| Crystal | Method | Remark | Schottky barrier to the conduction band [eV] |
|---|---|---|---|
| monolayer ZrNCl supported on ZrSiTe | ML-r2SCAN+rVV10 with HSE06 band edges | this method failed a lab check | 0.34 |
| monolayer GeS on Ga(010) | ML-r2SCAN+rVV10 with HSE06 band edges | this method failed a lab check | 1.03 |
| monolayer ZrNCl on HfTe2 | ML-r2SCAN+rVV10 with HSE06 band edges | this method failed a lab check | 0.32 |
| monolayer phosphorene supported on TaS2 | ML-r2SCAN+rVV10 with HSE06 band edges | this method failed a lab check | 1.36 |
| monolayer MoSe2 supported on Pt(110) | ML-r2SCAN+rVV10 with HSE06 band edges | this method failed a lab check | 0.94 |
| monolayer SnS2 supported on Al(111) | ML-r2SCAN+rVV10 with HSE06 band edges | this method failed a lab check | 0.88 |
| monolayer WS2 supported on TiS2 | ML-r2SCAN+rVV10 with HSE06 band edges | this method failed a lab check | 1.90 |
| monolayer MoSSe (Se side down) on Cd(10-10) | ML-r2SCAN+rVV10 with HSE06 band edges | this method failed a lab check | 0.68 |
| monolayer Bi2Te3 on As(0001) | ML-r2SCAN+rVV10 with HSE06 band edges | this method failed a lab check | -0.57 |
| monolayer Bi2Se3 supported on Mg(0001) | ML-r2SCAN+rVV10 with HSE06 band edges | this method failed a lab check | -0.87 |
| monolayer InSe supported on Ag(100) | ML-r2SCAN+rVV10 with HSE06 band edges | this method failed a lab check | 0.12 |
| monolayer WS2 on Bi(01-12) | ML-r2SCAN+rVV10 with HSE06 band edges | this method failed a lab check | 0.52 |
| monolayer ZrS2 supported on CoSi2(111) | ML-r2SCAN+rVV10 with HSE06 band edges | this method failed a lab check | 0.40 |
| monolayer PdS2 supported on Cu(100) | ML-r2SCAN+rVV10 with HSE06 band edges | this method failed a lab check | 0.58 |
| monolayer MoS2 supported on Ru(11-20) | ML-r2SCAN+rVV10 with HSE06 band edges | this method failed a lab check | 0.95 |
| monolayer HfS2 supported on Ir(110) | ML-r2SCAN+rVV10 with HSE06 band edges | this method failed a lab check | 0.60 |